Estimates for ideal, clean interfaces

formula	theory	remark	ideal work of separation (W_sep) [J m⁻²]
Ca(110) (Fm-3m) with a RuB2(110) (Pmmn) overlayer	ML-estimated r2SCAN+rVV10	-	2.8
ScVO4(101) (I4_1/amd) with a PtSb(10-10) (P6_3/mmc) overlayer	ML-estimated r2SCAN+rVV10	this method failed a lab check: work of separation	0.47
Co2MnGa(110) (Fm-3m) with a Pd3Sn(111) (Pm-3m) overlayer	ML-estimated r2SCAN+rVV10	-	3.45
YPd3(111) (Pm-3m) with an Au(110) (Fm-3m) overlayer	ML-estimated r2SCAN+rVV10	-	2.77
RbCl(110) (Fm-3m) with a ThTe(110) (Pm-3m) overlayer	ML-estimated r2SCAN+rVV10	this method failed a lab check: work of separation	0.52
RbHoO2(0001) (R-3m) with a Mo3Si(111) (Pm-3n) overlayer	ML-estimated r2SCAN+rVV10	this method failed a lab check: work of separation	0.5
Zn3Mo2O9(001) (P2_1/m) with a Pt3Te4(0001) (R-3m) overlayer	ML-estimated r2SCAN+rVV10	this method failed a lab check: work of separation	0.32
P6/mmm NbAu2(11-20) on P213 RhSi(100)	ML-estimated r2SCAN+rVV10	-	3.17